Machine-learning estimates for known or invented materials

ML-r2SCAN+rVV10 predicts that La4Ir2Br (space group R-3m) has a spin polarisation of current of 6 %. ML-r2SCAN meta-GGA gives monoclinic IrGeCu (space group P2_1/m, no. 11) a spin polarisation of current of 21 %. ML-r2SCAN meta-GGA gives monoclinic Ag8Cr3MgO16 (space group C2/m, no. 12) a spin polarisation of current of -54 %. ML-r2SCAN meta-GGA predicts that monoclinic SnCuRh6 (space group C2/m, no. 12) has a spin polarisation of current of 8 %. ML-r2SCAN meta-GGA gives tetragonal Co8La3EuP8 (space group P4/mmm, no. 123) a spin polarisation of current of 10 %. ML-r2SCAN meta-GGA predicts that tetragonal RuZn4V5 (space group P4/mmm, no. 123) has a spin polarisation of current of -4 %. ML-r2SCAN meta-GGA predicts that orthorhombic NiCrHf (space group Amm2, no. 38) has a spin polarisation of current of 0 %. ML-r2SCAN meta-GGA predicts that cubic Co2Hf (space group Fd-3m, no. 227) has a spin polarisation of current of 46 %. ML-r2SCAN meta-GGA predicts that cubic Ir2Sn4O (space group Fd-3m, no. 227) has a spin polarisation of current of 10 %. ML-r2SCAN meta-GGA gives WIr5 (space group P-62m) a spin polarisation of current of 5 %. ML-r2SCAN meta-GGA predicts that Fe2B8Bi (space group C2/m) has a spin polarisation of current of 15 %. ML-r2SCAN meta-GGA gives orthorhombic Ru2MnHf6 (space group Amm2, no. 38) a spin polarisation of current of 2 %. ML-r2SCAN meta-GGA gives trigonal Ni9LaCa5 (space group P31m, no. 157) a spin polarisation of current of 5 %. ML-r2SCAN meta-GGA predicts that orthorhombic Mg3CoFe2 (space group Cmmm, no. 65) has a spin polarisation of current of 66 %. ML-r2SCAN meta-GGA predicts that Pd3Co2Cu (space group P4/mmm) has a spin polarisation of current of 50 %. ML-r2SCAN meta-GGA predicts that RuPt3Pd (space group P21/m) has a spin polarisation of current of 3 %.